Output of a DFT surrogate for possibly hypothetical materials (not first-principles results):

formula	symmetry	theory	spin splitting of the valence band [meV]
C12H8Cl2O5	C2/c	ML-r2SCAN+SOC	0.00